These calculated values have been blurred a little, so none is exact.

Next is the N_{S}-C_{S} complex in tungstenite (tungsten(IV) sulfide) (P63/mmc), where approximate HSE06 puts the binding energy (positive if they attract) (between neutral defects) at about 0.30 eV.
Using approximate HSE06, we find that the binding energy (positive if they attract) (between neutral defects) for Sc on Al's site next to a vacancy of N in wurtzite AlN (P63mc) is 0.54 eV.
Property: binding energy (positive if they attract) (between neutral defects); system: the V_{Zn}-In_{Zn} complex in B4 zinc monoxide; approximate HSE06 value: about 3.03 eV.
For Ge on Ga's site next to interstitial H in wurtzite GaN (P63mc), the binding energy (positive if they attract) (between neutral defects) at the approximate HSE06 level of theory is about 1.52 eV.
Method: approximate HSE06; property: binding energy (positive if they attract) (between neutral defects); structure: the H_{i}-Ge_{Y} complex in bixbyite yttrium sesquioxide; value: about 3.21 eV.
Evaluating the binding energy (positive if they attract) (between neutral defects) for Ca on Al's site next to Mg on Al's site in α-Al2O3 (R-3c) with approximate HSE06 gives 0.8 eV.
